README: all listed values are machine-learned estimates of what the stated method would give and should not be cited as calculations or measurements. Some random noise has been added.

Density functional theory with ML-HSE06 puts the association energy (energy released on pairing, with all species neutral) for the nearest-neighbour configuration of a single Te vacancy and Mn on the Cd sublattice in zinc-blende CdTe at 0.23 eV.
Property: pairing energy (isolated neutral defects minus neutral pair, positive if bound); system: the H-on-As substitution directly beside the Se_As substitutional defect in zinc-blende BAs; ML-HSE06 value: 1.5 eV.
For a system consisting of a defect pair in InGaZnO4 with a single N atom replacing O next to interstitial Nb, the ML-HSE06 neutral binding energy (referenced to the two isolated neutral defects, positive if pairing is favoured) is 4.0 eV.
The defect-pair binding energy obtained with ML-HSE06 for interstitial B with one Br atom in place of a host S atom as its nearest neighbour in WS2 (P63/mmc) (remark: all defects neutral) is 0.4 eV.
Modelling monolayer MoSe2 with an extra Zn atom on the monolayer sitting right next to the S-on-Se substitution with ML-HSE06, one finds that the complex binding energy (sum of the two neutral formation energies minus that of the neutral pair) is about 0.75 eV.
For the binding energy (separated minus paired, all defects neutral) of HfZrO4 (Pc) with interstitial Mn sitting right next to Be substituting for Zr, ML-HSE06 yields about 6.3 eV.
Within the ML-HSE06 approximation, the neutral binding energy (referenced to the two isolated neutral defects, positive if pairing is favoured) for one Sb atom in place of a host O atom and the Cl_O substitutional defect in adjacent positions in the Y2O3 (Ia-3) lattice takes the value 2.7 eV.
The ML-HSE06 result for the defect binding energy (pair and separate parts all uncharged, positive means bound) of the 1NN complex of Br occupying one O site with Ag at a site normally held by In in In2O3 is 2.39 eV.
With ML-HSE06, the neutral-pair binding energy for the nearest-neighbour configuration of an extra Zn atom on the monolayer and Bi occupying one Mo site in monolayer MoTe2 is 2.2 eV.
Our ML-HSE06 estimate of the defect-defect binding energy for a complex of the B-on-Ga substitution and a single W interstitial at nearest-neighbour separation in crystalline InGaZnO4, with Ga and Zn ordered in rows (remark: all defects neutral) is 2.06 eV.
The ML-HSE06 pair binding energy for the W_B substitutional defect next to interstitial Li in bulk hexagonal BN (remark: all defects neutral) is 1.9 eV.
What does ML-HSE06 give for the neutral-pair binding energy (positive when the pair is more stable than its separate neutral parts) of substitutional Na on the Hf site next to one H atom in place of a host O atom in polar orthorhombic HfO2? 2.6 eV.
For the Te_N substitutional defect immediately neighbouring the W_Al substitutional defect in wurtzite AlN, we find the ML-HSE06 binding energy (neutral pair relative to its separate neutral parts, positive if bound) to be 0.78 eV.
The ML-HSE06 value of the neutral binding energy (referenced to the two isolated neutral defects, positive if pairing is favoured) for a defect pair in InGaZnO4 (P2/m) with a vacant Ga site next to Sc at an interstitial site is about 8.8 eV.
The defect binding energy (pair and separate parts all uncharged, positive means bound) that ML-HSE06 assigns to substitutional As on the O site directly beside substitutional Na on the Ge site in quartz-type GeO2 is 5.87 eV.
The short answer is that the ML-HSE06 neutral-state binding energy for the Ti_i defect with a single B interstitial as its nearest neighbour in orthorhombic Si2N2O is 2.98 eV.
